ML-r2SCAN+rVV10 with HSE06 band edges gives the In vacancy in LiCuIn2Te4 in I-42m, tetragonal (in the growth environment that most promotes this defect) (remark: further charges may be stable) a formation energy ΔEf with the Fermi level at the center of the bandgap of 1.79 eV.